Learned estimates of DFT results for real and hypothetical materials

[an ML model of a dielectric-dependent hybrid+SOC] interface of barium stannate with LaAl0.25Sc0.75O3 (substrate: SrZrO3(001)) (remark: this method failed a lab check): electron barrier from the first layer into the second = 3.5 eV
[an ML model of a dielectric-dependent hybrid+SOC] interface of potassium tantalate with silver tantalate (substrate: NdGaO3(001)) (remark: this method failed a lab check): electron barrier from the first layer into the second = 0.2 eV